Values estimated by a neural network for materials that may not exist (not calculations)

Formula, Symmetry, Case, Theory, Position of filled surface states above the valence band edge [eV]
BaBr2F8, I-4, (110) surface, ML-r2SCAN meta-GGA, 0.195
monoclinic Rb4BaCr8PbC2O20 (010), #9, -, ML-r2SCAN meta-GGA, 0.520
monoclinic titanium pyrophosphate (TiP2O7), #4, (100)-oriented surface, ML-r2SCAN meta-GGA, 0.90
hexagonal CaSrMn2O6 (10-10), #194, -, ML-r2SCAN+U, 0.185
cubic Zn3Sb4O6F6 (110), #217, -, ML-r2SCAN+U, 0.159
tetragonal barium manganese fluoride (BaMnF4), #88, (001)-oriented surface, ML-r2SCAN+U, 0.355
monoclinic SrSc2Si3O10 (001), #11, -, ML-r2SCAN meta-GGA, 0.73
monoclinic In2C2O7 (110), #12, -, ML-r2SCAN meta-GGA, 0.295
Ca2TiO4, I41/acd, (101) surface, ML-r2SCAN+U, 0.262
monoclinic BNbO4 (010), #12, -, ML-r2SCAN meta-GGA, 0.365
triclinic Pb3Cr4(PO4)6 (10-1), #2, -, ML-r2SCAN+U, 0.283
orthorhombic Cs3MoSi4 (101), #62, -, ML-r2SCAN meta-GGA, 0.198
C5H5NO5S, Cc, (100) surface, ML-r2SCAN meta-GGA, 0.166
hexagonal Ba5V3O12F (0001), #176, -, ML-r2SCAN meta-GGA, 0.171
monoclinic Sc2GeO5 (10-1), #15, -, ML-r2SCAN meta-GGA, 0.351
monoclinic gadolinium pyrosilicate (Gd2Si2O7), #12, (001)-oriented surface, ML-r2SCAN meta-GGA, 1.00
triclinic BeCa2Ge3O9 (01-1), #2, -, ML-r2SCAN meta-GGA, 0.68
cubic holmium oxide (Ho2O3), #206, (111)-oriented surface, ML-r2SCAN meta-GGA, 0.55
tetragonal BeHg2ZnSe4 (001), #82, -, ML-r2SCAN+rVV10, 0.232
Nb2O5, Pmmn, (121) surface, ML-r2SCAN meta-GGA, 0.60
monoclinic samarium disilicate (Sm2Si2O7), #12, (110)-oriented surface, ML-r2SCAN meta-GGA, 0.425
triclinic Zn2MgSc2Si3O12 (001), #2, -, ML-r2SCAN meta-GGA, 0.404
monoclinic LaGaGeO5 (100), #15, -, ML-r2SCAN meta-GGA, 0.262
hexagonal titanium(IV) nitride (Ti3N4), #176, (10-10)-oriented surface, ML-r2SCAN meta-GGA, 0.153
cubic sodium hydride (NaH), #225, (210)-oriented surface, ML-r2SCAN meta-GGA, 0.183
trigonal Sr3Te2Se (10-11), #164, -, ML-r2SCAN+rVV10, 0.161
orthorhombic potassium hydroxide (KOH), #36, (010)-oriented surface, ML-r2SCAN meta-GGA, 0.177
monoclinic Ni3Mo2O8(WO3), #12, (001)-oriented surface, ML-r2SCAN+U, 0.256
triclinic AlMnW2O8 (010), #2, -, ML-r2SCAN+U, 0.455
Ag2HgGeS4, Pna21, (210) surface, ML-r2SCAN meta-GGA, 0.245
monoclinic Ca2NbN3 (010), #15, -, ML-r2SCAN meta-GGA, 0.160